Machine-learning estimates, not calculations

Crystal	Theory	Remark	Work of separation [J/m²]
Ir (111) [Fm-3m]/AgScSe2 (0001) [P-3m1]	estimated r²SCAN+rVV10	this method failed a lab check: work of separation	1.5
YbPd (110) [Pm-3m]/Nb2C (100) [Pnma]	estimated r²SCAN+rVV10	-	2.7
SrMnO3 (100) [Pm-3m]/Cu3TaS4 (110) [P-43m]	estimated r²SCAN+rVV10	-	1.1
Ba3SnO (110) [Pm-3m]/YAlO3 (001) [Pnma]	estimated r²SCAN+rVV10	this method failed a lab check: work of separation	0.7
C2/m TiO(20-1) on I-42m Cu2CdSiTe4(001)	estimated r²SCAN+rVV10	this method failed a lab check: work of separation	1.5
ZnSiO3 (110) [C2/c]/FeP2 (010) [Pnnm]	estimated r²SCAN+rVV10	-	1.1
I41/amd In2S3(001) on Fm-3m PrN(100)	estimated r²SCAN+rVV10	-	1
DyH2 (111) [Fm-3m]/Li (110) [Im-3m]	estimated r²SCAN+rVV10	-	1
Li (110) [Im-3m]/Ir (100) [Fm-3m]	estimated r²SCAN+rVV10	-	3.9
NiSi2 (110) [Fm-3m]/GeO2 (100) [P4_2/mnm]	estimated r²SCAN+rVV10	this method failed a lab check: work of separation	0.7
Co (0001) in contact with Al-terminated Nb2AlC (0001) (211 MAX type)	estimated r²SCAN+rVV10	this method has passed no lab check, and failed one on pairs that react	4
CrB4 (001) [Pnnm]/PtTe (0001) [R-3m]	estimated r²SCAN+rVV10	-	1.5
MgCu2 (111) [Fd-3m]/CuBS2 (103) [I-42d]	estimated r²SCAN+rVV10	this method failed a lab check: work of separation	1.5
P63/mmc Tc(0001) on Fdd2 Sr3As4(010)	estimated r²SCAN+rVV10	this method failed a lab check: work of separation	2.2
Cr5B3 (112) [I4/mcm]/Ba2Bi2O5 (100) [P2_1/c]	estimated r²SCAN+rVV10	this method failed a lab check: work of separation	2.6
NbAu2 (10-10) [P6/mmm]/PdGe (101) [Pnma]	estimated r²SCAN+rVV10	-	3.6
YPt3 (111) [Pm-3m]/K2SO4 (100) [Pnma]	estimated r²SCAN+rVV10	this method failed a lab check: work of separation	0.9
TaTe2 (20-1) [C2/m]/CoSi2 (111) [Fm-3m]	estimated r²SCAN+rVV10	-	0.7
P63/mmc La(0001) on P-3m1 Ni2In3(01-11)	estimated r²SCAN+rVV10	-	2.3
LiPd (10-11) [P-6m2]/PtS (110) [P4_2/mmc]	estimated r²SCAN+rVV10	this method failed a lab check: work of separation	2.3
Fd-3m Bi2Ir2O7(110) on I4/mmm TiAl3(101)	estimated r²SCAN+rVV10	-	4.6
HfZrO4 (10-2) [P2_1] [ferroelectric hafnia (210)]/CuAlO2 (11-20) [P6_3/mmc]	estimated r²SCAN+rVV10	-	2
PrH2 (110) [Fm-3m]/CaSnO3 (001) [Pnma]	estimated r²SCAN+rVV10	this method failed a lab check: work of separation	2.3
YH2 (111) [Fm-3m]/Au2O3 (100) [Fdd2]	estimated r²SCAN+rVV10	this method failed a lab check: work of separation	5.5
TiB2 (0001) [P6/mmm]/MgMoN2 (0001) [P6_3/mmc]	estimated r²SCAN+rVV10	this method failed a lab check: work of separation	3.1
F-43m CdTe(100) on P63/mmc MoTe2(0001)	estimated r²SCAN+rVV10	-	0.3
V3B2 (201) [P4/mbm]/YP (100) [Fm-3m]	estimated r²SCAN+rVV10	-	2.2
ErMg (110) [Pm-3m]/HfH2 (101) [I4/mmm]	estimated r²SCAN+rVV10	-	2.2
P63/mmc CrSb(0001) on Fm-3m LiF(100)	estimated r²SCAN+rVV10	this method failed a lab check: work of separation	0.7
Fm-3m PtIn2(110) on Pm-3m TiRu(110)	estimated r²SCAN+rVV10	-	3.8
Ta2Se (001) [P4/nmm]/SrHBr (001) [P4/nmm]	estimated r²SCAN+rVV10	this method failed a lab check: work of separation	0.3
SrSn (001) [Cmcm]/LaPd3 (111) [Pm-3m]	estimated r²SCAN+rVV10	-	1.5